At the ML-r²SCAN+rVV10 level, a-La0.55Nb0.45O1.95 (remark: a learned potential made the glass) shows an energy of formation ΔE_f of -3.4 eV atom⁻¹.
According to ML-r2SCAN meta-GGA, cubic LaCu2Al (space group Fm-3m, no. 225) has an average linear thermal expansivity at T = 300 K of 20 ppm/K.
According to ML-r²SCAN+rVV10 with HSE06 band edges, a film of hexagonal C(0001) on AgAlO2(10-10) (remark: this method failed a lab check) has an n-type SBH of 1.0 eV.
At the ML-r²SCAN+rVV10 level, monoclinic BiSF (space group C2/m, no. 12) shows a conduction-band effective mass of 0.4 mₑ.